Calculated results with some random noise added

compound  space group  case  method  remark  result
GaN  -  Sn_{Ga}-Fe_{Ga}  approximate hybrid DFT (HSE06)  -  binding energy (neutral defects, energy cost of separating the pair) 0.73 eV
monoclinic HfO2  P21/c, #14  O_{i}-S_{O}  approximate hybrid DFT (HSE06)  S_O–O_i(+2) has rearranged away from the named sites  binding energy ((S_{O}-O_{i})²⁺ formed from S_{O}²⁺ + O_{i}⁰, energy cost of separating the pair) 3.36 eV
wurtzite AlN  P63mc  Mg on Al's site next to interstitial H  approximate hybrid DFT (HSE06)  -  binding energy (p-type limit, E_F = E_v, energy cost of separating the pair) 0.45 eV
alpha-quartz SiO2  P3221, #154  Li_{i}-V_{Si}  approximate hybrid DFT (HSE06)  the atom fills the vacancy; v_Si–Li_i(-3) may not be converged; v_Si(-4) may not be converged  binding energy ((V_{Si}-Li_{i})³⁻ formed from V_{Si}⁴⁻ + Li_{i}¹⁺, energy cost of separating the pair) 5.7 eV
MgO  -  V_{O}-V_{Mg}  approximate hybrid DFT (HSE06)  -  binding energy (neutral defects, energy cost of separating the pair) 7.86 eV
zircon-type ZrSiO4  -  V_{Zr}-V_{O}  approximate hybrid DFT (HSE06)  v_O–v_Zr(-4) may not be converged; v_Zr(-4) may not be converged  binding energy ((V_{O}-V_{Zr})⁴⁻ formed from V_{O}⁰ + V_{Zr}⁴⁻, energy cost of separating the pair) 0.72 eV
monoclinic ZrO2  -  V_{O}-Sr_{Zr}  approximate hybrid DFT (HSE06)  the host may rearrange around Sr_Zr(0)  binding energy (neutral defects, energy cost of separating the pair) 6.61 eV
rutile SnO2  -  N_{O}-N_{O}  approximate hybrid DFT (HSE06)  -  binding energy ((N_{O}-N_{O})³⁺ formed from N_{O}⁰ + N_{O}³⁺, energy cost of separating the pair) 3.52 eV
HfZrO4  Pc  Mg on Hf's site next to Sc on Hf's site, an ordered alloy  approximate hybrid DFT (HSE06)  the host may rearrange around Mg_Hf–Sc_Hf(0); the host may rearrange around Mg_Hf(+1); a lower state of Mg_Hf(+1) may be missing  binding energy ((Mg_{Hf}-Sc_{Hf})⁰ formed from Mg_{Hf}¹⁺ + Sc_{Hf}¹⁻, energy cost of separating the pair) 1.42 eV
cubic In2O3  -  Mg_{In}-Ge_{In}  approximate hybrid DFT (HSE06)  -  binding energy (n-type limit, E_F = E_c, energy cost of separating the pair) 0.43 eV